Estimates, from a fitted model

# ML-estimated Debye temperature [K]; ML-estimated formation enthalpy [eV/atom]; ML-estimated polycrystalline bulk modulus [GPa]; ML-estimated melting point [K]; ML-estimated thermal conductivity [W/(m K)]
K$_{3}$PGd$_{5}$, 150, -0.33, 19.4, 1014, 1.07
V$_{3}$Ir$_{0.66}$Co$_{0.34}$, 480, -0.37, 230, 2051, 21.2
ZrAs$_{1.58}$O$_{0.234}$Se$_{0.156}$, 360, -1.26, 127, 1728, 3.25
Sr$_{3}$Al$_{2}$As$_{4}$, 270, -1.08, 49.5, 1646, 1.90
Ca$_{2}$TeO, 260, -2.51, 58, 1914, 3.91
SiS, 330, -0.59, 28.2, 1183, 10.3
PrW$_{8}$O$_{6}$ (space group R$\bar{3}$, No. 148), 320, -1.15, 220, 2145, 4.89
K2DyRb3Te4, 130, -1.30, 15.8, 1106, 0.67
Nb2Sn0.96Mg0.04C, 360, -0.51, 178, 2163, 25.8
Rh$_{2.55}$Al$_{0.45}$In$_{4}$, 280, -0.49, 123, 1334, 23.7
Ge$_{0.8}$Fe$_{2.64}$Si$_{0.2}$Te$_{2}$, 220, -0.19, 45.9, 1122, 3.30
Sc$_{3}$TaIn$_{8}$, 250, -0.40, 77, 1343, 21.9
LaPd$_{9}$Ge$_{4}$, 240, -0.66, 143, 1445, 10.8
HoV$_{2}$Au$_{4}$, 220, -0.36, 142, 1528, 4.31
LuNb6Si6, 520, -0.69, 182, 2335, 13.5
Pb0.98Bi0.02, 100, -0.03, 41.7, 559, 21.0